Gd3Al3Ga10S3O21 (#2) | ML-r2SCAN and PBEsol | static permittivity 13.5
lanthanum(III) oxide (#206) | ML-r²SCAN | static permittivity 17.3
silver gallium germanium sulfide (#1) | ML-r2SCAN and r2SCAN+rVV10 | static permittivity 8.6
calcium iridium oxide (Ca2IrO5) (#62) | ML-r2SCAN and HSE06 | static permittivity 19.5
indium hafnium nitride (InHf3N5) (#11) | ML-PBE0 | static permittivity 37.9
Rb4Na2CrNi3H15 (Pnnm) | ML-r²SCAN | static permittivity 8.0
barium titanium oxide (BaTi2O4) (#63) | ML-PBEsol+U | static permittivity 21.1
calcium silver ruthenium fluoride (CaAgRuF6) (#102) | ML-r²SCAN | static permittivity 6.53
calcium thiosilicate (#62) | ML-r2SCAN and r2SCAN+rVV10 | static permittivity 7.6
Cs2Zn2SiS5 (P21) | ML-r²SCAN | static permittivity 7.6
Li2TiN2 (I41/acd) | ML-r²SCAN | static permittivity 12.4
silver gallium aluminum oxide (Ag2GaAlO4) (#12) | ML-HSE06 | static permittivity 9.8
cesium bismuth selenide (CsBiSe2) (#14) | ML-r2SCAN and r2SCAN+rVV10 | static permittivity 17.6
magnesium antimonate (#162) | ML-r²SCAN | static permittivity 9.8
BeCuCN2O (#71) | ML-r2SCAN and r2SCAN+rVV10 | static permittivity 8.1
ZnMn2GeO6 (#146) | ML-r2SCAN+U and HSE06 | static permittivity 15.6
calcium difluoride (#136) | ML-r²SCAN | static permittivity 6.09
Al3Ti4Ta2NbO20 (#12) | ML-r2SCAN and HSE06 | static permittivity 48.9
potassium nickel chloride (K3Ni2Cl7) (#139) | ML-r2SCAN+U+rVV10 and HSE06 | static permittivity 6.6
Ba3RaSr2Hf6O24 (#15) | ML-r2SCAN and HSE06 | static permittivity 16.6
Rb3LaP2S8 (P21) | ML-r2SCAN and r2SCAN+rVV10 | static permittivity 8.0
Sr2MgTi2CrSnO10 (#2) | ML-r2SCANh | static permittivity 19.1
barium vanadium oxide (Ba6V2O11) (#1) | ML-r²SCAN | static permittivity 17.1
CsCu3AgBi2F17 (#15) | ML-r2SCAN+U and HSE06 | static permittivity 11.8